Properties predicted by machine learning for known or invented materials.

Crystal & Symmetry & Theory & Result \\
\hline
Sr$_6$AlZn$_4$Ag$_3$ & P2$_1$/m & ML-r²SCAN & plasma frequency 2.58 eV \\
Ca2Zr6VB2O19 & P1 & ML-r²SCAN & static dielectric constant 18.4 \\